Machine-learning estimates, not calculations

## ZnSb2O6 (100) with a Xe (100) overlayer
ML-estimated r²SCAN+rVV10 results
W_sep: 0.22 J/m²